# A fitted model's guesses for materials that may not exist (not simulated directly)

* GaInPtCa (space group #12): ML-DFT-r2SCAN bulk modulus 74 GPa